ML-r²SCAN with HSE06 band edges gives a Cr_Zn center in ZnSiN₂ (#33) (remark: further charges may be stable) a charge-state transition level (0/1+) referenced to the VBM of 2.50 eV.
ML-HSE06 with spin-orbit coupling where it matters, over all directions gives Na₂CaReC₃O₆ (#38) (carriers: electrons) a conduction-band effective mass of 2.29 m_0.
an ML model of a learned potential predicts that melt-quenched amorphous Te₀.₅₄As₀.₃₂Se₀.₁₄ has a mass per unit volume of 5.26 g/cm³.
ML-DFT-r2SCAN predicts that amorphous La62Al23Si15 oxynitride with 36% N (remark: a learned potential made the glass) has a static dielectric constant ε_0 of 21.8.
ML-DFT-HSE06 predicts that Mg₁₉P₂N₁₀Te (#194) has an optical dielectric constant of 5.88.
ML-r²SCAN with HSE06 band edges predicts that a C_Te center in ScTe₂ (#12) (remark: further charges may be stable) has a charge-state transition level (1-/0) referenced to the VBM of 0.16 eV.
ML-DFT-HSE06 predicts that a Sn_B center in BaAl₂O(BO₃)₂ (#155) (remark: further charges may be stable) has a charge-state transition level (0/1+) referenced to the VBM of 3.09 eV.
ML-r²SCAN with HSE06's shift predicts that melt-quenched amorphous lanthanum hafnium oxynitride (La₀.₈₉Hf₀.₁₁O₀.₆₂₂N₀.₆₂₂) (remark: a learned potential made the glass; this method failed a lab check) has a predicted Tauc optical gap of 2.71 eV.
ML-r²SCAN+rVV10 predicts that bilayer BaCN2H3 (remark: this method failed a lab check) has a work of separation W_sep of 0.383 J/m2.
ML-r²SCAN+rVV10 with HSE06 band edges predicts that a Hᵢ center in ordered GaSb₀.₅As₀.₅ (#122) (in the growth that favours it most) (remark: further charges may be stable) has a midgap formation energy of 2.04 eV.
ML-DFT-r2SCAN predicts that melt-quenched amorphous silicon tantalum scandium oxynitride (Si₀.₇₃Ta₀.₂₃Sc₀.₀₄O₁.₂₅₂N₀.₅₆₂) (remark: a learned potential made the glass) has an energy of formation of -2.26 eV/atom.
ML-r²SCAN+rVV10 with HSE06 band edges gives a cubic ScPd₃(110)/trigonal BaMg₂Sb₂(101̄1) stack, coincidence cell 2 (remark: this method failed a lab check) a Schottky barrier height for electrons of 0.58 eV.
ML-DFT-r2SCAN predicts that Cs₃GaI₆ (101̄4) (#143) has a surface energy γ of 0.08 J/m2.
ML-DFT-r2SCAN gives ZrTa₅C₂ (#123) a bulk modulus K of 223 GPa.
ML-DFT-r2SCAN gives Al4Zn2Ga2Ni (Pm) a predicted band gap E_g of 0.00 eV.
ML-DFT-r2SCAN gives TlBO₂ (#76) (remark: without LO-TO splitting) a highest-frequency Γ mode without LO–TO splitting of 1385 cm^-1.